Rough figures, taken from calculations and perturbed at random

Compound & System & Functional & Remark & Transition level below conduction band (-1/-3) [eV] \\
\hline
monoclinic HfO2 & La_Hf-Sr_Hf pair & approximate HSE06 & the host may rearrange around La_Hf–Sr_Hf(-1) & 4.13 \\